Estimates, from a fitted model

For each compound: ML-estimated incompressibility [GPa]; ML-estimated Young modulus [GPa]; ML-estimated atomic volume [Å³]
O3 Sn1 (P2_1/m) = 82 120 12.46
Ge2 S7 Yb2 = 46.6 60 22.9
F15 K7 Ti2 = 30.0 39 16.75
Cl2 Mg1 O6 = 21.3 36 14.12
As4 Br1 H4 O6 P1 = 20.4 27 14.95
Sr2P = 36.8 45 33.8
Gd1 Ge2 N2 = 106 160 15.19
Hf2 O7 Yb2 = 187 250 12.49
Co3 Ga2 O12 Si3 (Ia-3d) = 182 220 9.73
Ag4 O23 Rb4 S5 Se2 = 34.2 34 15.30
Ag1 O6 P2 Sb1 = 39.4 50 14.64
Cs1 Ni1 = 12.6 13 40.2
Ca2 Mo1 O6 Sr1 = 115 150 13.49
Ca1 Sb12 Si4 (Im-3) = 49.1 61 26.8
Fe0.03Cu0.97 = 142 130 11.86
CaTiCl6 = 14.3 23 27.2
Nb2O2(Se2O5)(SeO3)2 = 30.2 60 14.48
Co1 Nb1 = 221 230 14.12
Fe1.1Mg0.9SiO4 = 144 170 10.37
Co1 O4 Sc2 = 184 200 11.65
Ge2 In1 = 59 52 21.9
La0.88Bi0.12Co1.91As2 = 89 140 17.47
B1 Cu2 La1 O7 Sr2 = 106 150 12.78
W0.97Pt0.03 = 326 380 15.78